At the ML-HSE06 level, Mg2AlPSe5 in Cmc21 shows an estimated energy gap of 1.81 eV. At the ML-HSE06 level, FrNbCl6 in C2/c shows an estimated energy gap of 3.40 eV. According to ML-HSE06, AgC2N3 in P42/nmc has an estimated energy gap of 4.42 eV. According to ML-evGW0, C9H3N3 in P21 has an estimated energy gap of 5.14 eV. At the ML-HSE06 level, Li3PaSn2Se6 in C2 shows an estimated energy gap of 1.57 eV. At the ML-HSE06 level, PbFCl-type LaSF shows an estimated energy gap of 2.41 eV. At the ML-HSE06 level, Mg3TiO5 in P3112 shows an estimated energy gap of 4.63 eV. According to ML-HSE06, BaPdAgSb2 in I-4m2 has an estimated energy gap of 0.00 eV. At the ML-HSE06 level, K6Gd2Se3O15 in P1 shows an estimated energy gap of 4.68 eV. At the ML-HSE06 level, U2CrMoO12 in C2/c shows an estimated energy gap of 3.71 eV. At the ML-GW (G0W0 from r2SCAN) level, AlVS3 in P-1 shows an estimated energy gap of 0.90 eV. According to ML-HSE06, SrCu(CO3)2 in P-1 has an estimated energy gap of 3.90 eV. According to ML-HSE06, KTlMo2O8 in P-1 has an estimated energy gap of 3.82 eV. At the ML-HSE06 level, FeTiSnO6 in P42nm shows an estimated energy gap of 1.26 eV. According to ML-HSE06, Mg5ScS6 in C2/m has an estimated energy gap of 0.19 eV. According to ML-HSE06, Ba7CaAs2P2O2 in I4mm has an estimated energy gap of 1.17 eV. According to ML-HSE06, K2LaCeTe4 in P2/m has an estimated energy gap of 2.54 eV. According to ML-HSE06, Al72O71N24S in Cm has an estimated energy gap of 4.89 eV. According to ML-HSE06, LiCaBrCl2 in P312 has an estimated energy gap of 6.54 eV. According to ML-HSE06+D3, TmSc2Nb2Al7O18 in P21/c (remark: 4f levels left out) has an estimated energy gap of 2.27 eV. According to ML-HSE06, Zr6Si2GeO18 in P-1 has an estimated energy gap of 5.66 eV. According to ML-HSE06, V5CdCu2O16 in P-1 has an estimated energy gap of 1.81 eV. At the ML-HSE06 level, RbRhTe2 in P63/mmc shows an estimated energy gap of 1.13 eV. According to ML-HSE06, TiMnRuSn in I-4m2 has an estimated energy gap of 0.00 eV.